## TaW<sub>4</sub>Pb (P4/nmm)
ML-r2SCAN results
volume-normalised absorption cross-section of a small spherical particle in water over 400–700 nm: 9.9 μm²/μm³

## Sc<sub>2</sub>AgZn<sub>3</sub> (P-6m2)
ML-r2SCAN results
volume-normalised absorption cross-section of a small spherical particle in water over 400–700 nm: 26.3 μm²/μm³

## V<sub>2</sub>Co<sub>3</sub>Ge (P6<sub>3</sub>/mmc)
ML-r2SCAN results
volume-normalised absorption cross-section of a small spherical particle in water over 400–700 nm: 10.8 μm²/μm³

## Sn6AuAl2 (Immm)
ML-r2SCAN results
volume-normalised absorption cross-section of a small spherical particle in water over 400–700 nm: 9.3 μm²/μm³

## LaMg<sub>8</sub>Ga<sub>6</sub> (R-3)
ML-r²SCAN+rVV10 results
volume-normalised absorption cross-section of a small spherical particle in water over 400–700 nm: 9.8 μm²/μm³

## Al3GaFe12Ge2 (P21/c)
ML-r2SCAN results
volume-normalised absorption cross-section of a small spherical particle in water over 400–700 nm: 16.7 μm²/μm³

## Ba<sub>8</sub>MnRu<sub>3</sub>Pt<sub>4</sub>N<sub>8</sub> (Pmmm)
ML-r2SCAN results
volume-normalised absorption cross-section of a small spherical particle in water over 400–700 nm: 18.5 μm²/μm³

## UPdAs (P-62m)
ML-r2SCAN results
volume-normalised absorption cross-section of a small spherical particle in water over 400–700 nm: 11.9 μm²/μm³

## Hf<sub>6</sub>Zr<sub>4</sub>TiMnPd<sub>12</sub> (P4/mmm)
ML-r2SCAN results
volume-normalised absorption cross-section of a small spherical particle in water over 400–700 nm: 23.2 μm²/μm³

## SrCuGa<sub>2</sub>Si (Imm2)
ML-r2SCAN results
volume-normalised absorption cross-section of a small spherical particle in water over 400–700 nm: 11.2 μm²/μm³

## InSnLuSe (C2/c)
ML-r²SCAN+rVV10 results
volume-normalised absorption cross-section of a small spherical particle in water over 400–700 nm: 15.2 μm²/μm³

## Zr<sub>3</sub>Al<sub>3</sub>Fe<sub>2</sub>Mo (P3)
ML-r2SCAN results
volume-normalised absorption cross-section of a small spherical particle in water over 400–700 nm: 12.2 μm²/μm³

## Ir<sub>3</sub>Zn (Pmmn)
ML-r2SCAN results
volume-normalised absorption cross-section of a small spherical particle in water over 400–700 nm: 8.72 μm²/μm³

## La<sub>2</sub>PtIn<sub>6</sub> (P-3m1)
ML-r2SCAN results
volume-normalised absorption cross-section of a small spherical particle in water over 400–700 nm: 15.7 μm²/μm³

## TmRu<sub>2</sub>Si<sub>2</sub> (I4/mmm)
ML-r2SCAN results
volume-normalised absorption cross-section of a small spherical particle in water over 400–700 nm: 17.8 μm²/μm³

## Zr<sub>6</sub>CoPt (I4/mmm)
ML-r2SCAN results
volume-normalised absorption cross-section of a small spherical particle in water over 400–700 nm: 15.0 μm²/μm³

## SrRhGa (P2<sub>1</sub>3)
ML-r2SCAN results
volume-normalised absorption cross-section of a small spherical particle in water over 400–700 nm: 20.8 μm²/μm³

## Ba2Pd4Bi3P (P-4m2)
ML-r2SCAN results
volume-normalised absorption cross-section of a small spherical particle in water over 400–700 nm: 25.1 μm²/μm³

## Si<sub>3</sub>Ge<sub>2</sub>PPd<sub>16</sub> (P2<sub>1</sub>)
ML-r2SCAN results
volume-normalised absorption cross-section of a small spherical particle in water over 400–700 nm: 15.1 μm²/μm³

## La<sub>2</sub>Rh<sub>3</sub>ZnSn<sub>4</sub> (P-4m2)
ML-r2SCAN results
volume-normalised absorption cross-section of a small spherical particle in water over 400–700 nm: 22.1 μm²/μm³

## Ga<sub>2</sub>MgGe<sub>2</sub> (Cmmm)
ML-r2SCAN results
volume-normalised absorption cross-section of a small spherical particle in water over 400–700 nm: 7.72 μm²/μm³

## Ti3Ni2Rh (P4/mmm)
ML-r2SCAN results
volume-normalised absorption cross-section of a small spherical particle in water over 400–700 nm: 11.6 μm²/μm³

## CaInAs (P-62m)
ML-r2SCAN results
volume-normalised absorption cross-section of a small spherical particle in water over 400–700 nm: 9.9 μm²/μm³

## Ba<sub>2</sub>Ac<sub>2</sub>Mn<sub>3</sub>Zn<sub>4</sub>Au<sub>3</sub> (Pmm2)
ML-r2SCAN results
volume-normalised absorption cross-section of a small spherical particle in water over 400–700 nm: 24.2 μm²/μm³